Surrogate-model predictions

According to ML-HSE06, a nearest-neighbor pair of a Cu atom at an interstitial site and Si substituting for Hf in HfZrO4 (Pc) (an ordered alloy) has a fixed-charge binding energy for Si_Hf(+1) + Cu_i(+2) → Si_Hf–Cu_i(+3) of 0.81 eV. At the ML-HSE06 level, the Mn_Al-Sn_Al pair in wurtzite AlN shows a stabilization energy of the pair in Mn_Al(+1) + Sn_Al(+1) → Mn_Al–Sn_Al(+2) of -0.43 eV. According to ML-estimated HSE06, a single O interstitial with one Y atom in place of a host Zr atom as its nearest neighbour in monoclinic ZrO2 has a reaction energy gain for Y_Zr(-1) + O_i(-2) → Y_Zr–O_i(-3) of -0.06 eV. At the ML-predicted HSE06 level, Ba substituting for Hf with the C interstitial as its nearest neighbour in monoclinic HfO2 shows a pair binding energy for a Fermi level at the conduction band's bottom of -0.7 eV.